These calculated values have been blurred a little, so none is exact

At the approximate r2SCAN level, As_int, q = +1 in SiC (4H, unpaired electrons: 2) (remark: If the spin changes on the way, to 0 unpaired electrons, the barrier in HSE06 could be as low as 3.06 eV) shows an activation energy for migration (within the (0 0 1) plane) of 3.34 eV.

According to approximate r2SCAN, interstitial F in C54 TiSi2 has a migration barrier (along [3 0 -1]) of 0.75 eV.

At the approximate r2SCAN level, P atom at an interstitial site, q = -1 in Al2O3 (corundum) shows a kinetic barrier to long-range diffusion (in all three dimensions) of 0.86 eV.